Rough figures, taken from calculations and perturbed at random

formula, space group, case, theory, remark, result
Si2N2O, Cmc21, Al_Si-V_O pair, approximate HSE06, -, complex binding energy with E_F at the conduction band's bottom -1 eV
hexagonal BN, -, carbon atom occupying a boron site paired with silicon at a boron site, approximate HSE06, -, "energy lowering upon pairing, C_B(+1) + Si_B(+1) → C_B–Si_B(+2) -0.98 eV"
MgO, -, "interstitially diffusing Sb [+5], rock-salt", approximate HSE06, "1 of the search's elastic bands or relaxations gave no result, which could hide a lower path; In r2SCAN another form that isn't compact lies up to 0.5 eV below the one that the barrier counts from", energy barrier for diffusion (excluding formation) (in all three dimensions) 3.87 eV
tetragonal SrTiO3, -, fluorine substituting for oxygen paired with a missing strontium atom, approximate HSE06, "sensitive to the host's soft mode; the perfect host can distort, which the reference lacks", binding energy at E_F = the conduction band's bottom 0.18 eV
monoclinic HfO2, -, interstitial Li and the Mg-on-Hf substitution side by side, approximate HSE06, -, binding energy associated with Mg_Hf(-2) + Li_i(+1) → Mg_Hf–Li_i(-1) 1.21 eV
"Hf0.5Zr0.5O2 in hafnia's polar orthorhombic form, with Hf and Zr in alternate (001) planes", -, W-on-Hf substitution as a nearest neighbour of F at a site normally held by O, approximate HSE06, some electrons of F_O–W_Hf(-2) may be the host's own, transition level above valence band (-1/-2) 4.89 eV
4H-SiC, -, "complex of a Ti_Si substitution and an extra, interstitial N atom", approximate HSE06, Ti_Si–N_i can rearrange into a lower defect; N_i can rearrange into a lower defect, pair binding energy at total charge +2 0.67 eV
wurtzite ZnO, -, Li on Zn's site next to a vacancy of Zn, approximate HSE06, Li_Zn probably holds its hole too weakly here, "complex binding energy, Li_Zn(-1) + v_Zn(-1) → Li_Zn–v_Zn(-2) 0.16 eV"